## P63/mmc Ru(0001) on R-3m Sb2Te3(0001)
ML-r2SCAN+rVV10 with HSE06 band edges results
remark: this method failed a lab check
electron barrier: -0.26 eV

## In₂MgO₁₂Ru₄ (C2)
ML-r2SCAN+U results
shear modulus: 71 GPa

## As₆Bi₂Ge₃ (R3̄m), arsenic vacancy migration, path: the easiest
ML-r2SCAN+rVV10 on a learned potential's paths results
migration barrier: 0.73 eV

## CHfN₁₁ScTi₆ (Pm)
ML-r2SCAN meta-GGA results
energy of formation: -1.53 eV per atom